R-3m Ca2AsI(0001) on R-3m CdCl2(0001); ML-r²SCAN+rVV10 with HSE06 band edges; VBO (Ca2AsI − CdCl2): 3.6 eV
interface of KxAg1−xTaO3 (x = 0.5) with LaAlxLu1−xO3 (x = 0.25), (001) orientation, at the in-plane lattice constant of K0.5Na0.5TaO3; an ML model of a dielectric-dependent hybrid+SOC (remark: this method failed a lab check); VBO (K0.5Ag0.5TaO3 − LaAl0.25Lu0.75O3): -0.3 eV
Be2Si2AsP3 (C2), sulfur-on-phosphorus substitution, in the growth that favours it most; ML-r²SCAN with HSE06 band edges (remark: further charges may be stable); formation energy with the Fermi level at midgap: 0.8 eV
glassy 62.6La2O3–17.9CaO–19.5ZrO2 (mol%); ML-DFT-r2SCAN (remark: a learned potential made the glass); DC dielectric constant: 25